ML estimates for materials that may not exist (not calculations):

We ran ML-r²SCAN on glassy (Sn0.89Si0.11)O2 (remark: a learned potential made the glass) and found that its static k value is 13.6.
When c-BN(001) contacted by pentatantalum trisilicide is calculated with ML-r2SCAN with HSE06 band edges (remark: this method failed a lab check), the electron barrier height is 3.10 eV.
When TlIrOCl4 (C2/m) is calculated with ML-r2SCAN+rVV10, the shear elastic modulus is 16.4 GPa.
We ran ML-r²SCAN on the (120) surface of La4NiIn (P21/m) and found that its work function is 2.96 eV.